Learned estimates of DFT results for known or invented materials (not first-principles results).

C$_2$H$_6$O$_2$Cr$_4$ [P2$_1$/c, monoclinic]
functional: ML-DFT-HSE06
predicted energy gap: 2.3 eV